Cl6 Cs2 K1 Mn1 in I4/mmm, No. 139; ML-r2SCAN+U+rVV10; m_e* 2.3 m_e